Task: estimate the ML-r2SCAN+rVV10 result for CaGaSiN₃ (space group P2₁, #4).
Answer: K0 169 GPa

Q: What does ML-r2SCAN+rVV10 give for Ra₄Ba₄PtHf₇O₂₄ (space group P4̄3m, #215)?
A: The CBM effective mass is 0.91 mₑ.

Q: What does an ML model of a learned potential give for amorphous As₃₃Si₉Te₄₇Se₁₁?
A: The volumetric mass density is 4.85 g/cm^3.

Task: estimate the ML-RPBE result for Zr₂Mn₃Ga(202̄1) surface (space group P6₃/mmc, #194).
Answer: RPBE-calculated adsorption energy E_ads for CH₃ 0.04 eV